# Machine-learning estimates for real and hypothetical materials (not simulated directly)

ML-r²SCAN run on IrBaSb in #198, (110) surface plane finished: WF = 2.23 eV